1. ZrSb4Rh in F-43m: ML-DFT (r2SCAN) ratio of bulk modulus to shear modulus 2.82